Surrogate-model predictions

## C2/c NdNbO4(010) on I-42d CdSnP2(101)
ML-predicted r²SCAN+rVV10 results
work of separation: 0.52 J/m²

## B1 CdO(100) grown on B2 TlCl(100)
ML-predicted r²SCAN+rVV10 results
work of separation: 0.33 J/m²

## face-centered cubic Ac(110) grown on CsCl-type TiRe(100)
ML-predicted r²SCAN+rVV10 results
work of separation: 3.18 J/m²

## hexagonal Ti(10-11) grown on cubic K2Pt(110)
ML-predicted r²SCAN+rVV10 results
remark: this method failed a lab check: work of separation
work of separation: 2.07 J/m²

## AlB2-type YbSi2(10-11) grown on orthorhombic TlF(100)
ML-predicted r²SCAN+rVV10 results
remark: this method failed a lab check: work of separation
work of separation: 0.41 J/m²

## Cmcm HfGe2(010) on Fm-3m HfN(100)
ML-predicted r²SCAN+rVV10 results
work of separation: 2.54 J/m²

## cubic BaNbO3(111) grown on cubic ZrIr3(111)
ML-predicted r²SCAN+rVV10 results
work of separation: 4.63 J/m²

## cubic SiGe(110) grown on cubic SiC2N4(110)
ML-predicted r²SCAN+rVV10 results
work of separation: 0.67 J/m²

## Au(001)/rutile-type MgF2(100)
ML-predicted r²SCAN+rVV10 results
remark: this method failed a lab check: a work of adhesion's change between two substrates
work of separation: 0.36 J/m²

## bct In(110) grown on orthorhombic WP2(021)
ML-predicted r²SCAN+rVV10 results
work of separation: 1.37 J/m²

## P63/mmc AlTi4N3(0001) on P63/mmc WB2(10-12)
ML-predicted r²SCAN+rVV10 results
work of separation: 5.12 J/m²

## cubic ScPt3(100) grown on tetragonal Mo2B(001)
ML-predicted r²SCAN+rVV10 results
work of separation: 5.59 J/m²